Machine-learning estimates, not calculations

[estimated r²SCAN+rVV10] full-Heusler Co2MnGe(100) deposited on cubic TbHg(100): work of separation per unit area = 3.8 J/m^2
[estimated r²SCAN+rVV10] Al-terminated 211 MAX-structured Nb2AlC(0001) with a CuAu(101) overlayer (remark: this method has passed no lab check, and failed one on pairs that react): interface separation energy = 3.2 J/m^2
[estimated r²SCAN+rVV10] cubic TaN(100) deposited on body-centered cubic Li(110): work of separation per unit area = 1.6 J/m^2
[estimated r²SCAN+rVV10] hexagonal CaIn2P2(0001) deposited on hexagonal GaS(0001): work of separation per unit area = 0.4 J/m^2
[estimated r²SCAN+rVV10] monoclinic ZrTe3(001) deposited on hexagonal WN(0001): work of separation per unit area = 1.9 J/m^2
[estimated r²SCAN+rVV10] trigonal Ag2F(10-10) deposited on tetragonal XeF2(101) (remark: this method failed a lab check: work of separation): work of separation per unit area = 0.5 J/m^2
[estimated r²SCAN+rVV10] Pa-3 MgSe2(110) on P3121 BeF2(10-11): work of separation per unit area = 1 J/m^2
[estimated r²SCAN+rVV10] delafossite PtCoO2(01-12) deposited on B2 TbZn(100): work of separation per unit area = 4 J/m^2
[estimated r²SCAN+rVV10] D03 Fe3Si(111) deposited on orthorhombic Cs2P3(111) (remark: this method failed a lab check: work of separation): work of separation per unit area = 1.1 J/m^2
[estimated r²SCAN+rVV10] Pm-3m YB6(110) on I4/m Nb5Se4(110): work of separation per unit area = 1.3 J/m^2
[estimated r²SCAN+rVV10] antifluorite Ir2P(110) deposited on half-Heusler YNiSb(110) (remark: this method failed a lab check: work of separation): work of separation per unit area = 2.8 J/m^2
[estimated r²SCAN+rVV10] tetragonal BaHI(001) deposited on trigonal GeO2(10-11): work of separation per unit area = 0.4 J/m^2